Within ML-r2SCAN meta-GGA, Pd3Mo on amorphous HfO2 (remark: a learned potential made the glass) is found to have an unrelaxed interfacial separation energy per unit area of 1.37 J m⁻².